Estimates for ideal, clean interfaces

CuAu(001)/PtSi(011) junction by estimated r2SCAN+rVV10 -> interfacial work of separation 3.1 J/m2
I4/mcm Zr2Si(101) on I-42d CdGeAs2(110) by estimated r2SCAN+rVV10 (remark: this method failed a lab check: work of separation) -> interfacial work of separation 2.5 J/m2
Pm-3m RbCaF3(100) on Cmce P(010) by estimated r2SCAN+rVV10 -> interfacial work of separation 0.4 J/m2
Co<sub>2</sub>MnSi(110)/Ac(100) junction by estimated r2SCAN+rVV10 -> interfacial work of separation 2.6 J/m2
Cu(111)/LaPb<sub>3</sub>(111) junction by estimated r2SCAN+rVV10 -> interfacial work of separation 2 J/m2
P4/mmm MnIr(110) on I222 Ag2BaSnSe4(001) by estimated r2SCAN+rVV10 (remark: this method failed a lab check: work of separation) -> interfacial work of separation 2 J/m2
P63/mmc Mg(0001) on P-6m2 MoP(10-11) by estimated r2SCAN+rVV10 -> interfacial work of separation 2.5 J/m2
TiN(001) on an YF<sub>3</sub>(111) substrate by estimated r2SCAN+rVV10 (remark: this method failed a lab check: a work of adhesion's change between two substrates) -> interfacial work of separation 0.8 J/m2
LaMg<sub>3</sub>(110)/t-ZrO<sub>2</sub>(100) junction by estimated r2SCAN+rVV10 (remark: this method failed a lab check: work of separation) -> interfacial work of separation 1.6 J/m2
Ti<sub>9</sub>Se<sub>2</sub>(010)/BaSe(100) junction by estimated r2SCAN+rVV10 (remark: this method failed a lab check: work of separation) -> interfacial work of separation 0.9 J/m2
P4/mmm MnIr(101) on Fm-3m ScAs(100) by estimated r2SCAN+rVV10 -> interfacial work of separation 2.5 J/m2
YbIn(111)/Sr<sub>2</sub>ZnN<sub>2</sub>(001) junction by estimated r2SCAN+rVV10 (remark: this method failed a lab check: work of separation) -> interfacial work of separation 1 J/m2
NdS(100)/TiO(20-1) junction by estimated r2SCAN+rVV10 -> interfacial work of separation 1.6 J/m2
BaMg<sub>2</sub>P<sub>2</sub>(10-11)/CsF(100) junction by estimated r2SCAN+rVV10 -> interfacial work of separation 0.7 J/m2
I4/mmm ZrH2(101) on Pbcn W2C(010) by estimated r2SCAN+rVV10 -> interfacial work of separation 3.4 J/m2
HgIn(10-14)/AlB<sub>2</sub>(10-12) junction by estimated r2SCAN+rVV10 -> interfacial work of separation 1.4 J/m2
Fm-3m Co(110) on Fm-3m PbS(111) by estimated r2SCAN+rVV10 (remark: this method failed a lab check: work of separation) -> interfacial work of separation 2 J/m2
Fm-3m Pt(111) on P63/mmc SrCuAs(0001) by estimated r2SCAN+rVV10 (remark: this method failed a lab check: work of separation) -> interfacial work of separation 1.7 J/m2
Cu2ZnGeS4(110)/In4Sn3O12(100) by estimated r2SCAN+rVV10 -> interfacial work of separation 1 J/m2
P-6m2 WN(10-10) on P3121 IrGe4(10-11) by estimated r2SCAN+rVV10 -> interfacial work of separation 0.8 J/m2
P42/n Hf3Ge(100) on Pm-3m K3OI(110) by estimated r2SCAN+rVV10 (remark: this method failed a lab check: work of separation) -> interfacial work of separation 0.9 J/m2
CrO<sub>2</sub>(110)/LaOS(201) junction by estimated r2SCAN+rVV10 (remark: this method failed a lab check: work of separation) -> interfacial work of separation 1.3 J/m2
NdCd(100)/SrNb<sub>2</sub>O<sub>6</sub>(010) junction by estimated r2SCAN+rVV10 (remark: this method failed a lab check: work of separation) -> interfacial work of separation 2 J/m2
Fe(110)/TlCl(110) junction by estimated r2SCAN+rVV10 (remark: this method failed a lab check: work of separation) -> interfacial work of separation 1.1 J/m2